# A fitted model's guesses for materials that may not exist

Cr3TeS (P-1) | ML-DFT (r2SCAN) | ΔE_f with SOC -0.42 eV atom⁻¹
SrAgSbTe3 (P21/m) | ML-r2SCAN+rVV10 | ΔE_f with SOC -0.68 eV atom⁻¹
La2PtGe3 (Fmmm) | ML-DFT (r2SCAN) | ΔE_f with SOC -1.04 eV atom⁻¹
Ca2ScZrPt2 (Ibam) | ML-DFT (r2SCAN) | ΔE_f with SOC -0.87 eV atom⁻¹